Mo4Ti3Si4N13 in P-3m1 was studied in ML-DFT (r2SCAN), where its shear modulus μ equals 82 GPa.